Properties predicted by machine learning for real and hypothetical materials (not first-principles results).

an ML model of the study of adsorption in HSE06 (starting from r2SCAN's structures) predicts that the orthorhombic Mg3Ir2Ge3(010) surface (Cmcm) has an adsorption energy of Cl by HSE06 of -1.60 eV.